Estimated by a model fitted to DFT

Task: estimate the ML-predicted r2SCAN+rVV10 result for a cubic Al(110)/hexagonal InGaO₃(112̄0) stack (remark: this method failed a lab check: work of separation).
Answer: work of separation per unit area 2.25 J m⁻²

Task: estimate the ML-predicted r2SCAN+rVV10 result for a hexagonal Pt₂Ge(101̄0)/orthorhombic Rb₂PtS₂(001) stack (remark: this method failed a lab check: work of separation).
Answer: work of separation per unit area 0.59 J m⁻²

Q: What does ML-predicted r2SCAN+rVV10 give for R32 Ni3S2(10-11) on I41md NbAs(103)?
A: The work of separation per unit area is 1.29 J m⁻².

Q: What does ML-predicted r2SCAN+rVV10 give for a hexagonal Cd(0001)/cubic K₂SnCl₆(111) stack (remark: this method failed a lab check: work of separation)?
A: The work of separation per unit area is 0.28 J m⁻².